Approximate values: calculated results with some random noise added.

Modelling the Ge_Al–C_Al pair in α-Al2O3 (R-3c) (remark: C_Al–Ge_Al(-6) has rearranged away from the named sites; some electrons of C_Al–Ge_Al(-6) may be the host's own; C_Al–Ge_Al(-6) may not be converged; the host may rearrange around C_Al(-3); some electrons of Ge_Al(-3) may be the host's own) with approximate HSE06 hybrid DFT, one finds that the binding energy for Fermi level at the conduction band minimum (> 0 is attractive) is 1.8 eV.
In the approximate HSE06 hybrid DFT description of the Zn_Sn–Nb_Sn pair in rutile SnO2, the binding energy for Nb_Sn⁺¹ + Zn_Sn⁰ -> (Nb_Sn-Zn_Sn)⁺¹ (> 0 is attractive) is about 0.8 eV.
In this work, the binding energy for C_Si⁰ + H_i⁺¹ -> (C_Si-H_i)⁺¹ (> 0 is attractive) for the H_i–C_Si pair in β-SiC at the approximate HSE06 hybrid DFT level is 1.47 eV.
Approximate r2SCAN meta-GGA predicts the binding energy for Cl_O⁻¹ + Ga_Zr⁻¹ -> (Cl_O-Ga_Zr)⁻² (> 0 is attractive) for the Ga_Zr–Cl_O pair in baddeleyite (ZrO2) to be 1.48 eV.
This section concerns the H_i–H_i pair in AlN, whose binding energy for H_i⁺¹ + H_i⁺¹ -> (H_i-H_i)⁺² (> 0 is attractive) in approximate r2SCAN meta-GGA is -0.3 eV.
Approximate HSE06 hybrid DFT binding energy for V_O⁰ + H_i⁻¹ -> (V_O-H_i)⁻¹ (> 0 is attractive) for a vacancy of O next to interstitial H in α-Al2O3 (R-3c): about 0.49 eV.
According to approximate PBE0, the binding energy for As_Si⁺¹ + V_O⁰ -> (As_Si-V_O)⁺¹ (> 0 is attractive) for the V_O–As_Si pair in quartz (SiO2) (P3_221) (remark: the host may rearrange around As_Si–v_O(+1)) equals 2.51 eV.
We report the approximate HSE06 hybrid DFT binding energy for Fermi level in the middle of the gap (> 0 is attractive) for the Ti_Al–Be_Al pair in AlN as about 0.75 eV.
